Learned estimates of DFT results for possibly hypothetical materials (not first-principles results)

Calculations on F-43m ZnTe(100) on P42/mnm MgH2(110), fit 3 with ML-r2SCAN+rVV10 (remark: this method failed a lab check) yield a work per unit area to separate the interface into two free surfaces of 0.58 J m⁻².
Calculations on MnAl2MoHN4 (Pccn) with ML-r2SCAN yield a r2SCAN-BTE orientationally averaged lattice thermal conductivity at room temperature in the isotopically pure limit of 34 W m-1 K-1.
With ML-r2SCAN+rVV10, we obtain for the CsCuO(110)/AlN(10-10) interface (remark: this method failed a lab check) a work per unit area to separate the interface into two free surfaces of 0.50 J m⁻².
With ML-r2SCAN+rVV10, we obtain for the GdGaO3(110)/ScAl3(100) interface (remark: this method failed a lab check) a work per unit area to separate the interface into two free surfaces of 2.18 J m⁻².
Calculations on BeGeAsP (Cc) with ML-r2SCAN yield an orientation-averaged linear expansion coefficient α(300 K) of 5.7 ×10⁻⁶ K⁻¹.
Calculations on Nd2O3(0001)/PbS(110), lattice match 3 with ML-r2SCAN+rVV10 with HSE06 band edges (remark: 4f levels left out) yield a valence band lineup (Nd2O3 measured from PbS) of -2.13 eV.
With ML-r2SCAN, we obtain for Y6Ti16C3N14 (I4mm) an orientation-averaged linear expansion coefficient α(300 K) of 6.8 ×10⁻⁶ K⁻¹.
Calculations on the MgAl2Se4(0001)/Bi2O2Te(101) interface with ML-r2SCAN+rVV10 (remark: this method failed a lab check) yield a work per unit area to separate the interface into two free surfaces of 0.25 J m⁻².
With ML-r2SCAN+rVV10, we obtain for ordered Ga0.5Al1.5Te3 (P-1) (for T = 300 K) a lattice contribution to thermal conductivity in the isotopically pure limit of 1.82 W m-1 K-1.
With ML-r2SCAN+rVV10 with HSE06 band edges, we obtain for MgPd(110) on top of Ba2MgWO6(110) (remark: this method failed a lab check) an n-SBH of 0.40 eV.
With ML-r2SCAN+rVV10 with HSE06 band edges, we obtain for monolayer TiS3 on Hf(0001) (remark: this method failed a lab check) an n-SBH of -0.02 eV.
With an ML model of a learned potential, we obtain for amorphous Ga78Y22 oxynitride with 38% N a density of 4.64 g/cm3.
With ML-r2SCAN with HSE06 band edges, we obtain for antisite radium on the lanthanum sublattice (RaLa) in Ra2LaTaO6 (P21/c) (under the most favorable growth conditions for the defect) (remark: further charges may be stable) a defect formation energy with EF halfway between the VBM and CBM of 0.28 eV.
With ML-r2SCAN+rVV10, we obtain for amorphous As8Se56Pb36 (remark: a learned potential made the glass) a density of 6.61 g/cm3.
With ML-r2SCAN, we obtain for RhGa(310) (Pm-3m) a vacuum work function of 4.56 eV.
With ML-r2SCAN+rVV10, we obtain for dilithium telluride(100) (Fm-3m) a surface energy per unit area of 0.44 J m⁻².
Calculations on the β-In0.5Al0.5GaO3/β-Ga1.75In0.25O3 heterojunction, strained to β-AlGaO3 (010) with an ML model of a dielectric-dependent hybrid + spin-orbit coupling (remark: this method failed a lab check) yield a conduction band lineup (β-In0.25Ga1.75O3 measured from β-Al0.5In0.5GaO3) of -0.09 eV.
With ML-r2SCAN, we obtain for the largely disordered Sr/a-Al2O3 interface (remark: a learned potential made the glass; this method failed a lab check) an effective work function of 3.17 eV.
Calculations on Bi2Mn2O7 (I-42d) with ML-r2SCAN+U yield a mh of 2.46 m0.
Calculations on Ag2IrGa(110) (P4mm) with an ML model of the study of adsorption in HSE06 (starting from r2SCAN's structures) yield a H adsorption energy (HSE06) of -0.55 eV.
With ML-r2SCAN with hybrid band edges, we obtain for a-Ti0.9Mg0.1O1.9 on InAs (remark: a learned potential made the glass; this method failed a lab check) a CBO (Ti0.9Mg0.1O1.9 relative to InAs) of 2.02 eV.
With ML-r2SCAN+rVV10, we obtain for an Y(10-10) contact to 1L-SnSe an ideal work of separation (unrelaxed) of 4.08 J m⁻².
With ML-r2SCAN+rVV10, we obtain for amorphous Ge20Ga48Ag28Se4 (remark: a learned potential made the glass) a ΔEf of 0.15 eV per atom.
Calculations on HgGa2As3H3Po (Cmc21) with ML-HSEsol yield a heat of formation of -0.10 eV per atom.